Rough figures, taken from calculations and perturbed at random

| crystal | space group | system | method | migration barrier for 3D diffusion [eV] |
|---|---|---|---|---|
| Rh | Fm$\bar{3}$m, No. 225 | diffusion of rhodium-site gallium via rhodium vacancies, fcc | approximate r2SCAN | 1.54 |